Q: What does ML-r2SCAN meta-GGA give for amorphous Te₀.₅₇Zn₀.₃₅In₀.₀₈O₁.₆₁ (remark: a learned potential made the glass)?
A: The ε_s is 17.

Q: What does ML-r2SCAN meta-GGA give for LiAmF₄ (I4₁/a)?
A: The bulk modulus K is 81 GPa.